These calculated values have been blurred a little, so none is exact

Tungsten hopping between interstitial positions in wurtzite gallium(III) nitride (P6$_{3}$mc) (q = +2, unpaired electrons: 2) was studied in approximate DFT-HSE06, where its migration barrier (within the (0 0 1) plane) equals 1.32 eV.
Y on Hf's site next to interstitial H in HfZrO4 (Pc) (an ordered alloy) was studied in approximate DFT-HSE06, where its binding energy (positive if they attract) (Y_Hf(-1) + H_i(-1) → Y_Hf–H_i(-2)) equals 0.38 eV.
A fluorine-for-sulfur substitution next to a vacancy on the molybdenum sublattice in 2H-molybdenum(IV) sulfide (P6$_{3}$/mmc) was studied in approximate DFT-HSE06, where its binding energy (positive if they attract) (F_S(0) + v_Mo(-2) → F_S–v_Mo(-2)) equals 2.26 eV.
Within approximate DFT-HSE06, antisite gallium on the arsenic sublattice next to a selenium-for-arsenic substitution in cubic gallium(III) arsenide is found to have a transition level above valence band (0/-1) of 0.13 eV.
C on O's site next to In on Hf's site in monoclinic HfO2 (P21/c) was studied in approximate DFT-HSE06, where its transition level above valence band (0/-3) equals 3.3 eV.
Within approximate DFT-r2SCAN, the indium–vacancy pair moving on the tantalum sublattice in rocksalt tantalum monocarbide (Fm$\bar{3}$m) is found to have a migration barrier (in all three dimensions) of 5.44 eV.
Within approximate DFT-HSE06, a vacancy on the silicon sublattice next to a fluorine interstitial in 4H-carborundum (remark: v_Si–F_i can rearrange into a lower defect; v_Si can rearrange into a lower defect) is found to have a binding energy (positive if they attract) (v_Si(-1) + F_i(-1) → v_Si–F_i(-2)) of 2.32 eV.
Within approximate DFT-HSE06, Y on Zr's site next to Y on Zr's site in monoclinic ZrO2 (P21/c) (remark: the host may rearrange around Y_Zr–Y_Zr(+2); the host may rearrange around Y_Zr(+1)) is found to have a binding energy (positive if they attract) (Y_Zr(+1) + Y_Zr(+1) → Y_Zr–Y_Zr(+2)) of 1.48 eV.
Arsenic on a lattice site next to phosphorus on a lattice site in diamond cubic elemental silicon was studied in approximate DFT-HSE06, where its binding energy (positive if they attract) (As_Si(+1) + P_Si(+1) + 2 e⁻ → As_Si–P_Si(0)) equals 0.18 eV.
Within approximate DFT-HSE06, an aluminum-for-zinc substitution next to a chlorine-for-selenium substitution in zincblende zinc(II) selenide is found to have a binding energy (positive if they attract) (Al_Zn(+1) + Cl_Se(+1) → Al_Zn–Cl_Se(+2)) of -0.48 eV.
Within approximate DFT-HSE06, a boron-for-aluminum substitution next to a gallium-for-aluminum substitution in wurtzite aluminium nitride (P6$_{3}$mc) is found to have a transition level above valence band (+1/0) of 0.13 eV.
A copper-for-zinc substitution next to a vacancy on the oxygen sublattice in wurtzite zinc(II) oxide (P6$_{3}$mc) was studied in approximate DFT-HSE06, where its transition level above valence band (+2/+1) equals 1.43 eV.
C on Si's site next to Mg on Si's site in β-Si3N4 (P63/m) was studied in approximate DFT-HSE06, where its binding energy (positive if they attract) (C_Si(0) + Mg_Si(0) → C_Si–Mg_Si(0)) equals 2.75 eV.
A lithium-for-magnesium substitution next to a lithium-for-magnesium substitution in rocksalt magnesia was studied in approximate DFT-HSE06, where its binding energy (positive if they attract) (between neutral defects) equals 0.59 eV.
Within approximate DFT-HSE06, Ga on Ge's site next to a vacancy of O in rutile GeO2 (P42/mnm) is found to have a binding energy (positive if they attract) (between neutral defects) of 3.17 eV.
Within approximate DFT-r2SCAN, carbon hopping between interstitial positions in zircon-type ZrSiO$_{4}$ (I4$_{1}$/amd) (q = -2) is found to have a migration barrier (along [1 0 0]) of 1.35 eV.
Within approximate DFT-HSE06, an aluminum-for-silicon substitution next to antisite oxygen on the nitrogen sublattice in sinoite (disilicon dinitride oxide) is found to have a transition level above valence band (+1/0) of 0.06 eV.
Within approximate DFT-r2SCAN, iron hopping between interstitial positions in tetragonal stannous oxide (P4/nmm) (q = +1, unpaired electrons: 3) is found to have a migration barrier (within the (0 0 1) plane) of 0.57 eV.
Within approximate DFT-HSE06, F on O's site next to a vacancy of La in hexagonal La2O3 (P-3m1) (remark: the host may rearrange around F_O–v_La(0); F_O–v_La can rearrange into a lower defect; a level of F_O(0) may be missing; the host may rearrange around v_La(0)) is found to have a binding energy (positive if they attract) (between neutral defects) of 4.03 eV.
Ag migration by the vacancy mechanism in Ti (P63/mmc) (hcp, on Ti's site, paired with a vacancy of Ti) was studied in approximate DFT-r2SCAN, where its migration barrier (within the (0 0 1) plane) equals 0.92 eV.
A vacancy on the tellurium sublattice next to a vacancy on the tellurium sublattice in zincblende cadmium(II) telluride (F$\bar{4}$3m) was studied in approximate DFT-HSE06, where its transition level above valence band (+4/+2) equals -0.01 eV.
Within approximate DFT-HSE06, N on B's site next to O on N's site in h-BN (P63/mmc) is found to have a transition level above valence band (0/-1) of 4.24 eV.
An aluminum-for-titanium substitution next to a magnesium-for-titanium substitution in rutile titania (P4$_{2}$/mnm) was studied in approximate DFT-HSE06 (remark: sensitive to the host's soft mode), where its binding energy (positive if they attract) (Fermi level at mid-gap) equals 0.61 eV.
Germanium hopping between interstitial positions in zincblende zinc telluride (F$\bar{4}$3m) (q = 0) was studied in approximate DFT-r2SCAN (remark: The lowest form's or the saddle's largest moves, in the smaller cell and then in HSE06, add up to over 0.8 Å, so HSE06's value is less sure), where its migration barrier (in all three dimensions) equals 0.1 eV.